However they are worded, all statements below give machine-learned estimates of the named method's results, not calculations or measurements. Some random noise has been added.

Within the ML-HSE06 approximation, the pairing energy for neutral pair from neutral constituents (energy released on pairing) for the (V_{As}–Liᵢ) defect complex in CuAu-I ordered In₀.₅Ga₀.₅As (P4̄m2, ordered mixed crystal) takes the value 0.6 eV.
In ML-HSE06, the binding energy of the complex (neutral defects, > 0 is attractive) associated with the Mg_W–Te_Se pair in 2H-WSe2 (P63/mmc) is 0.43 eV.
ML-HSE06 binding energy E_b (neutral pair from neutral constituents, > 0 is attractive) for a vacancy of N next to Br on N's site in BN (F-43m): 3.3 eV.
With ML-HSE06, the association energy for neutral pair from neutral constituents (energy cost of separating the pair) for the Si-Zr pair (Si(S)–Zr(i)) in molybdenite (molybdenum disulfide) (P63/mmc, hexagonal) is 2.1 eV.
ML-HSE06 E$_{b}$ (energy cost of separating the pair) for neutral pair from neutral constituents for a Se dopant on an O site next to N at an interstitial site in C-type scandium sesquioxide: 0.5 eV.
Next is Ti-site Ba neighboring a B interstitial defect (Ba$_{\mathrm{Ti}}$–B$_{\mathrm{i}}$) in anatase TiO$_2$, where ML-HSE06 puts the E$_{bind}$ (energy cost of separating the pair) for neutral pair from neutral constituents at 4.8 eV.
In ML-HSE06, the binding energy of the complex (neutral pair from neutral constituents, positive = bound) associated with Si on As's site next to interstitial Fe in zinc-blende AlAs (F-43m) is 2.0 eV.
